In1 Li1 O8 Rh4 (space group F4̄3m)
functional: ML-r2SCAN shifted to the HSE06 gap
refractive index n (λ = 589 nm): 2.67

Bi1 Ge1 Li1 Se3 (space group P3m1)
functional: ML-r2SCAN shifted to the HSE06 gap
refractive index n (λ = 589 nm): 5.34

Ba1 O3 Pd1 Sr1 (space group Imm2)
functional: ML-r2SCAN shifted to the HSE06 gap
refractive index n (λ = 589 nm): 2.34

Li2CrAlO4 (space group P2/m)
functional: ML-r2SCAN+U shifted to the HSE06 gap
refractive index n (λ = 589 nm): 1.88

B5 O8 Rb1 (space group P4₁2₁2)
functional: ML-r2SCAN shifted to the HSE06 gap
refractive index n (λ = 589 nm): 1.56

As1 Au1 K1 Na1 (space group P2₁/m)
functional: ML-r2SCAN+rVV10 shifted to the HSE06 gap
refractive index n (λ = 589 nm): 3.52

K1 Sb1 Te1 Zn1 (space group P2₁/m)
functional: ML-r2SCAN shifted to the HSE06 gap+SOC
refractive index n (λ = 589 nm): 3.40

S6 Si1 Sn2 (space group Ibam)
functional: ML-r2SCAN shifted to the HSE06 gap
refractive index n (λ = 589 nm): 2.45

Ga2 O4 Ra1 (space group I422)
functional: ML-r2SCAN+rVV10 shifted to the HSE06 gap
refractive index n (λ = 589 nm): 1.80

O2 Se1 Sr2 Te1 Zn2 (space group P3m1)
functional: ML-r2SCAN shifted to the HSE06 gap
refractive index n (λ = 589 nm): 2.35

F10 La1 Mo1 Xe3 (space group P1̄)
functional: ML-r2SCAN shifted to the HSE06 gap
refractive index n (λ = 589 nm): 1.72

Ca8 O42 S6 Sn3 Ta10 (space group P2₁)
functional: ML-r2SCAN shifted to the HSE06 gap
refractive index n (λ = 589 nm): 2.06

Ba2CaVIr2Se24S6 (space group P-1)
functional: ML-r2SCAN shifted to the HSE06 gap
refractive index n (λ = 589 nm): 3.09

Bi1 Ga2 Ir1 Se5 (space group P3m1)
functional: ML-r2SCAN shifted to the HSE06 gap
refractive index n (λ = 589 nm): 3.81

C₂H₅N₄Br (space group P2₁)
functional: ML-r2SCAN+rVV10 shifted to the HSE06 gap
refractive index n (λ = 589 nm): 1.77

NaLi4F5 (space group C2/m)
functional: ML-r2SCAN shifted to the HSE06 gap
refractive index n (λ = 589 nm): 1.37

Cu1 O6 Y2 Zr1 (space group P2₁/m)
functional: ML-r2SCAN shifted to the HSE06 gap
refractive index n (λ = 589 nm): 2.16

SbBr11 (space group P-1)
functional: ML-r2SCAN+rVV10 shifted to the HSE06 gap
refractive index n (λ = 589 nm): 2.48

Cr1 Ga1 Ni1 O4 (space group Imma)
functional: ML-r2SCAN+U shifted to the HSE06 gap
refractive index n (λ = 589 nm): 2.08

Br21 Cs2 Ge6 Mn6 Rb1 (space group Imm2)
functional: ML-r2SCAN+rVV10 shifted to the HSE06 gap
refractive index n (λ = 589 nm): 2.42

Ca2 Li6 Mg1 Ra4 Te10 (space group Fddd)
functional: ML-r2SCAN+rVV10 shifted to the HSE06 gap
refractive index n (λ = 589 nm): 2.57

Cr2 K1 O8 Rh1 (space group C2/m)
functional: ML-r2SCAN+U
refractive index n (λ = 589 nm): 2.58

Pb1 S2 (space group Pa3̄)
functional: ML-r2SCAN+rVV10 shifted to the HSE06 gap
refractive index n (λ = 589 nm): 3.27

Al1 Li1 Se1 Te1 (space group C2)
functional: ML-r2SCAN+rVV10 shifted to the HSE06 gap
refractive index n (λ = 589 nm): 2.43

Ga2 Ni1 O4 (space group Fd3̄m)
functional: ML-r2SCAN shifted to the HSE06 gap
refractive index n (λ = 589 nm): 1.96

BaCuScTeSe2 (space group Cmcm)
functional: ML-r2SCAN+rVV10 shifted to the HSE06 gap
refractive index n (λ = 589 nm): 3.27

HC(NH₂)₂SbCl₃ (space group Amm2)
functional: ML-r2SCAN shifted to the HSE06 gap+SOC
refractive index n (λ = 589 nm): 2.18

CsBeAsSe3 (space group P21/c)
functional: ML-r2SCAN+rVV10 shifted to the HSE06 gap
refractive index n (λ = 589 nm): 2.59

C₁₉H₁₅F₃N₂ (space group P1̄)
functional: ML-r2SCAN+rVV10 shifted to the HSE06 gap
refractive index n (λ = 589 nm): 1.89

Sc2 Se2 Te1 (space group Pn3̄m)
functional: ML-r2SCAN shifted to the HSE06 gap
refractive index n (λ = 589 nm): 4.00

As4 Ge1 Se1 Te6 (space group P3̄m1)
functional: ML-r2SCAN+rVV10 shifted to the HSE06 gap
refractive index n (λ = 589 nm): 5.18

K1 O4 Os1 (space group I4₁/a)
functional: ML-r2SCAN shifted to the HSE06 gap
refractive index n (λ = 589 nm): 1.95